Hf12Zr3C9O4 [Pm-3m] by ML-DFT-PBEsol → formation energy per atom -1.48 eV/atom
Ca2MgCu3As4 [P-4m2] by ML-DFT-r2SCAN → bulk modulus B0 76 GPa
ScPd6Cu [P4/mmm], (001) slab by ML-DFT-r2SCAN → E_ads of CH3 (r2SCAN) 0.59 eV
CaCoRuO6 [P312] by ML-DFT-r2SCAN → formation energy per atom -1.52 eV/atom